{"formula": "FrCs₇Se₄F₂₄", "sg": "C2", "xc": "ML-HSE06", "below-gap reflectance": 0.0408}